Estimates, from a fitted model

ML-estimated bulk modulus B [GPa]
orthorhombic Mg4YNi (Cmmm), 52
Hf2.64Zr1.36O5, 189
NaFeY4O8, 138
NaGe3Ir, 79
Nb0.66Mo0.34B2, 286
InO, 93
In0.539Sc3Te3.98S0.02, 45.8
orthorhombic Na2P3 (Fmmm), 28.1
AgAl0.04Ga0.96O2, 166
In1.97Y0.03O3, 180
YAs12Os4, 146
Nb3Ge0.95Si0.05, 173
Ti0.29Zr0.71, 92
AuSi4, 114
PrSi3AgO8, 92
CsV3, 34.4